Approximate values: calculated results with some random noise added.

Note that the approximate HSE06 transition level (1+/1-) below Ec for the Li_Zn-Vac_Se complex in cubic ZnSe is 1.15 eV.
Question: For Al on Si's site next to interstitial K in α-quartz SiO2 (P3221), what is the donor level (1+/0) below Ec in approximate HSE06? Answer: 6.96 eV.
If approximate HSE06 is used for the Cl_O-F_O complex in α-Al2O3, the resulting transition level (2+/0) below Ec is about 0.93 eV.
Question: For the Vac_C-H_i complex in cubic diamond (C) (remark: v_C–H_i(-3) may not be converged), what is the triple acceptor level (2-/3-) below Ec in approximate HSE06? Answer: 0.28 eV.
Modelling the S_P-Vac_Ga complex in zincblende GaP (F-43m) with approximate HSE06, one finds that the acceptor level (0/1-) below Ec is about 1.88 eV.
Density functional theory with approximate HSE06 puts the acceptor level (0/1-) below Ec for the F_O-La_Hf complex in ordered Hf0.5Zr0.5O2 (Pc, ordered arrangement of the alloy atoms) at about 0.70 eV.
Next is the F_O-Vac_O complex in alpha-quartz GeO2 (P3121) (remark: F_O–v_O(+3) may not be converged), where approximate HSE06 puts the transition level (3+/1+) below Ec at about 3.8 eV.
The entry for the C_O-Mg_Al complex in alpha-Al2O3 (R-3c) (remark: the host may rearrange around C_O–Mg_Al(+3)) records the approximate HSE06 triple donor level (3+/2+) below Ec as about 6.09 eV.
The entry for the Si_Ga-Vac_Zn complex in InGaZnO4 (P2/m, ordered arrangement of the alloy atoms) (remark: the host may rearrange around Si_Ga–v_Zn(+2); a lower state of Si_Ga–v_Zn(+2) may be missing) records the approximate HSE06 transition level (2+/1-) below Ec as 2.0 eV.
Next is the Mg_Si-S_O complex in α-quartz SiO2, where approximate HSE06 puts the transition level (2+/0) below Ec at about 5.54 eV.
Checked the approximate HSE06 double acceptor level (1-/2-) below Ec for S vacancy in 2H-MoS2 (P63/mmc) and got about -0.17 eV.
